Machine-learning estimates, not calculations

[estimated r2SCAN+rVV10] rhombohedral Ga2O3 (0001) on top of hexagonal BaAgP (0001): work of separation W_sep = 1.3 J m⁻²